orthorhombic calcium stannate (010) grown on trigonal silica(10-11), fit 2 | ML-r2SCAN+rVV10 with HSE06 band edges | Ev(CaSnO3) - Ev(SiO2) 1.1 eV
AgHgPSe3 (Cc), (010) surface | ML-r2SCAN+rVV10 | valence band maximum below the vacuum level 5.6 eV
BaSr2As2 (P-3m1), sodium incorporated on the strontium sublattice (Na(Sr)), under the most favorable growth conditions for the defect | ML-r2SCAN+rVV10 with HSE06 band edges (remark: further charges may be stable) | formation energy (EF = Eg/2) 0.6 eV
Ni3InTe2 (P63/mmc) | ML-r2SCAN+rVV10 | predicted bandgap 0.0 eV
Rb2SiS3 (P-1), at 300 kelvin | ML-r2SCAN+rVV10 | isotopically pure lattice thermal conductivity 0.7 W/m-K
a-IGZO (In:Ga:Zn = 46:28:26) | ML-r2SCAN+rVV10 (remark: a learned potential made the glass) | ρ 6.2 g/cm³
MnInAlTe4 (I-4) | ML-r2SCAN+rVV10 (remark: without LO-TO splitting) | highest Γ-point phonon frequency 312 cm-1
ScCr2SbO8 (Cm), nitrogen incorporated on the oxygen sublattice (N(O)), under the most favorable growth conditions for the defect | ML-r2SCAN with HSE06 band edges (remark: further charges may be stable) | formation energy (EF = Eg/2) 3.4 eV
RbPb2I2Br3 (I-42m), (001) surface | ML-r²SCAN | valence band maximum below the vacuum level 6.5 eV
Rb2(SH)I (P21/m) | ML-r2SCAN+rVV10 | hole effective mass mh* 4 mₑ
CaLa4Si4Te (Pmmn) | ML-r²SCAN | B0 61 GPa
cubic sodium chloride (100) grown on tetragonal zinc thiogallate (100), fit 2 | ML-r2SCAN+rVV10 with HSE06 band edges | Ev(NaCl) - Ev(ZnGa2S4) 0.4 eV